crystal	symmetry	system	method	remark	result
ScMgPdSn	F-43m	neutral $\mathrm{Vac_{Mg}}$ center, Mg-rich	ML-r2SCAN	-	energy of formation 0.02 eV
a-Si$_{22.1}$W$_{11.4}$O$_{43.3}$N$_{23.3}$	-	-	ML-r2SCAN+rVV10	a learned potential made the glass	gravimetric density 4.66 g/cm3
Pd$_5$Cr$_4$	P2/c	-	ML-r2SCAN+rVV10	-	enthalpy of formation -0.14 eV atom⁻¹
Sc$_2$NbPt$_3$	Immm	-	ML-r2SCAN	-	predicted bandgap 0.00 eV
Ti$_2$CCl$_2$ contact to monolayer WSSe (S side down)	-	-	ML-r2SCAN+rVV10 with HSE06 band edges	this method failed a lab check	electron barrier height 0.72 eV
TiS$_2$	P-3m1	$\mathrm{Cu_{Ti}}$ center, in the growth limit that most favours this defect	ML-r2SCAN+rVV10 with HSE06 band edges	further charges may be stable	defect formation energy at mid-gap 1.18 eV
Y$_3$Rh$_4$Cu$_2$	C2/m	-	ML-r2SCAN	-	incompressibility 125 GPa
YSnF$_7$	P2$_1$	-	ML-r2SCAN+rVV10	-	enthalpy of formation -3.51 eV atom⁻¹